At the ML-DD-RSH-CAM level, a N-on-F antisite defect in L-Mg₂NF (remark: further charges may be stable) shows an ε(-/0) − E_v of 1.8 eV. At the ML-r2SCAN with HSE06 band edges level, a Zn-on-As antisite defect in AgZnAsO₄ (space group No. 82) (remark: further charges may be stable) shows an ε(-/0) − E_v of 1.6 eV.